# A fitted model's guesses for known or invented materials

With ML-r²SCAN, we obtain for Na2Mg2O3 (P21/c) (at 300 K) an isochoric heat capacity of 2.67 MJ/(m³ K).
With ML-r²SCAN+rVV10, we obtain for hexagonal Gd1 K1 Se2 (P6$_{3}$/mmc, no. 194) (calculated at 300 K) an isochoric heat capacity of 1.37 MJ/(m³ K).
Calculations on rhombohedral Fe15 O4 Se15 U1 (R3m, no. 160) (calculated at 300 K) with ML-r²SCAN+U yield an isochoric heat capacity of 1.95 MJ/(m³ K).
With ML-r²SCAN+rVV10, we obtain for rhombohedral I3 N1 (R$\bar{3}$, no. 148) (calculated at 300 K) an isochoric heat capacity of 1.00 MJ/(m³ K).
Calculations on triclinic Be2 Cu3 F14 Ir1 (P$\bar{1}$, no. 2) (calculated at 300 K) with ML-r²SCAN+U yield an isochoric heat capacity of 2.79 MJ/(m³ K).
Calculations on LiBaAgSnS4 (I-4) (at 300 K) with ML-r²SCAN+rVV10 yield an isochoric heat capacity of 1.57 MJ/(m³ K).
Calculations on MgGa2Te2S2 (R-3m) (at 300 K) with ML-r²SCAN+rVV10 yield an isochoric heat capacity of 1.50 MJ/(m³ K).
Calculations on monoclinic arsenic oxytrifluoride (P2$_{1}$/c, no. 14) (calculated at 300 K) with ML-r²SCAN+rVV10 yield an isochoric heat capacity of 2.41 MJ/(m³ K).
With ML-r²SCAN, we obtain for CaAgYSe3 (P21/m) (at 300 K) an isochoric heat capacity of 1.60 MJ/(m³ K).
Calculations on cubic titanium nickel tin (F$\bar{4}$3m, no. 216) (calculated at 300 K) with ML-r²SCAN yield an isochoric heat capacity of 2.21 MJ/(m³ K).
Calculations on monoclinic Ca1 F4 Mg1 P1 Y1 (P2$_{1}$/m, no. 11) (calculated at 300 K) with ML-r²SCAN yield an isochoric heat capacity of 2.37 MJ/(m³ K).
With ML-r²SCAN, we obtain for YCuSeTe (P21/m) (at 300 K) an isochoric heat capacity of 1.62 MJ/(m³ K).
With ML-r²SCAN, we obtain for monoclinic Am1 Mo1 O12 Pt1 Sr5 (P2$_{1}$/c, no. 14) (calculated at 300 K) an isochoric heat capacity of 2.40 MJ/(m³ K).
Calculations on Sr2PoO4 (Pbam) (at 300 K) with ML-r²SCAN yield an isochoric heat capacity of 2.17 MJ/(m³ K).
Calculations on rhombohedral Ba3 Co9 Cs8 S16 (R3m, no. 160) (calculated at 300 K) with ML-r²SCAN yield an isochoric heat capacity of 1.42 MJ/(m³ K).
Calculations on rhombohedral potassium lanthanum sulfide (R$\bar{3}$m, no. 166) (calculated at 300 K) with ML-r²SCAN+rVV10 yield an isochoric heat capacity of 1.36 MJ/(m³ K).